Machine-learning estimates, not calculations

{"compound": "LaS(100) [Fm-3m]/ZnIn2Se4(001) [I-4] interface", "method": "estimated r2SCAN+rVV10", "remark": "this method failed a lab check: work of separation", "work of separation [J/m²]": 1.7}
{"compound": "V3S(110) [I-42m]/Zn(10-10) [P6_3/mmc] interface", "method": "estimated r2SCAN+rVV10", "work of separation [J/m²]": 2.5}
{"compound": "YH2(111) [Fm-3m]/WS2(0001) [P6_3/mmc] interface", "method": "estimated r2SCAN+rVV10", "remark": "this method failed a lab check: work of separation", "work of separation [J/m²]": 0.7}
{"compound": "BaMoO3(100) [Pm-3m]/BP(100) [F-43m] interface", "method": "estimated r2SCAN+rVV10", "remark": "this method failed a lab check: work of separation", "work of separation [J/m²]": 2.9}